Machine-learning estimates, not calculations

[estimated r2SCAN+rVV10] CaCu5-type ThIr5(10-10) with an orthorhombic NiGe(011) overlayer: work of separation = 3.8 J/m²